Machine-learning estimates, not calculations

According to estimated HSE06, the (Li_Hf + Re_Hf) complex in monoclinic HfO2 in P21/c has a binding energy (positive if they attract) (Li_Hf(-1) + Re_Hf(+3) → Li_Hf–Re_Hf(+2)) of 0.97 eV.

At the estimated HSE06 level, the (Mg_Sn + W_Sn) complex in rutile SnO2 in P42/mnm shows a binding energy (positive if they attract) (between neutral defects) of 5.04 eV.